Formula; Space group; Functional; Predicted band gap [eV]
CuBiS2; R-3m; ML-DFT-HSE06; 1.42
GaTa4O6Se2; Imm2; ML-DFT-HSE06; 0.30
barium dimolybdate; P212121; ML-DFT-HSE06; 4.70
Sr2Mg2CuF12; R3m; ML-DFT-HSE06; 0.75